ML-HSE06 with spin–orbit coupling predicts that the Zn<sub>0.75</sub>Mg<sub>0.25</sub>S<sub>0.0625</sub>Te<sub>0.9375</sub>–InAs heterointerface (substrate: InP(001)) (remark: this method failed a lab check) has a ΔE<sub>v</sub> (Zn<sub>0.75</sub>Mg<sub>0.25</sub>S<sub>0.0625</sub>Te<sub>0.9375</sub> relative to InAs) of -0.21 eV. ML-HSE06 with spin–orbit coupling predicts that the Ge<sub>0.09375</sub>Si<sub>0.90625</sub>–Ge<sub>0.375</sub>Si<sub>0.625</sub> heterointerface (substrate: AlP<sub>0.5625</sub>Sb<sub>0.4375</sub>(001)) (remark: this method failed a lab check) has a ΔE<sub>v</sub> (Si<sub>0.90625</sub>Ge<sub>0.09375</sub> relative to Si<sub>0.625</sub>Ge<sub>0.375</sub>) of -0.13 eV.